Estimates, from a fitted model

# ML-estimated band gap energy [electron volts]; ML-estimated bulk modulus K [GPa]
monoclinic Al$_{1.69}$Ga$_{0.31}$O$_{3}$ (C2/m) 7.1 208
Tl$_{0.96}$Cs$_{0.04}$LiS 1.9 21.6
Cs1.6Na0.4PdSe8 1.5 16.7
Cs2AgNdCl6 4.7 25.9
TaNiO$_{3}$ 2.7 183
KNdGeS4 3.2 26.6
Cs3In2Br9 3.5 11.8
monoclinic Sr$_{2}$Bi$_{2}$S$_{3}$O$_{2}$ (P2$_{1}$/c) 1.8 45.7
Bi$_{3}$HgI$_{11}$ 1.8 13.1
Ba$_{2}$CdSeO$_{6}$ 3.1 122
Tl$_{0.97}$Rb$_{0.03}$Cl 3.4 22.6
Si$_{2}$Cd$_{3}$Te$_{4}$ 1.5 33.1
K$_{3}$Be$_{2}$Al$_{3}$Te$_{8}$ 2.6 21.9
TaAg$_{3}$Se$_{4}$ 2.3 21.6
LiZn$_{2}$BBr$_{2}$O$_{3}$ 6.0 32.5
ErAsZn0.96Cu0.04O 1.7 92
Ba2ZnIrO6 1.1 130
Ta$_{4}$Cu$_{9}$Se$_{15}$ 2.1 30.7
ZnCaGeS4 3.2 44.9
cubic Al$_{2}$HgTe$_{4}$ (Fd$\bar{3}$m) 1.7 34.3
Ga$_{0.3}$Sb$_{1.7}$Se$_{0.15}$ 0.45 41.4
Rb$_{2}$SnBr$_{5.2}$I$_{0.8}$ 2.2 12.3
Cs$_{2}$AgBiCl$_{5.03}$I$_{0.97}$ 2.6 24.7
Pt(SeO$_{3}$)$_{2}$ 2.5 35.1